# A fitted model's guesses for materials that may not exist

At the ML-DFT-r2SCAN level, the (10-10) surface plane of Ga1 N1 O4 (space group P6_1, No. 169) shows a surface formation energy of 0.37 J m⁻².
According to ML-DFT-r2SCAN, the (21-30) surface plane of Co3 Nb2 Pd1 (space group P6_3/mmc, No. 194) has a surface formation energy of 2.49 J m⁻².